Surrogate-model predictions

When rhombohedral BaTiO3(11-20) grown on hexagonal InN(11-20) is calculated with ML-predicted r2SCAN+rVV10, the work of separation is 0.91 J/m2.
We ran ML-predicted r2SCAN+rVV10 on L12 VIr3(100) grown on tetragonal Ir3Si(110) and found that its work of separation is 7.68 J/m2.
We ran ML-predicted r2SCAN+rVV10 on P63/mmc Cd(0001) on I4/mmm NbGa3(001) and found that its work of separation is 1.88 J/m2.
When Fm-3m SrCl2(110) on Pnma SrCO3(101) is calculated with ML-predicted r2SCAN+rVV10, the work of separation is 0.57 J/m2.